Li2BeO2 in Pmma; ML-HSE06; predicted electronic band gap 7.2 eV